# Machine-learning estimates for possibly hypothetical materials (not first-principles results)

Compound; Space group; Functional; Wavenumber of the most intense infrared band [cm⁻¹]
ordered K₀.₂₅Rb₀.₇₅Ti₂As₃O₁₂; R-3m, rhombohedral; ML-DFT (r2SCAN); 740
Cs3LiNb4Cd2Cl4O12; R-3; ML-DFT (r2SCAN); 556
CaRuVO₆; P-31c, trigonal; ML-r²SCAN+U and HSE06; 419
Mg₂(PO₄)Br; Pna2₁, orthorhombic; ML-DFT (r2SCAN); 1054
YCoTeO6; P312; ML-r²SCAN+U; 533
Cs₂CdO₂; Pbcn, orthorhombic; ML-DFT (r2SCAN); 340
Na₁₂V₃SbTe₁₂O₄; Cmc2₁, orthorhombic; ML-DFT (r2SCAN); 724
CsRbAuBr; R3m, rhombohedral; ML-r²SCAN+rVV10 and r²SCAN; 98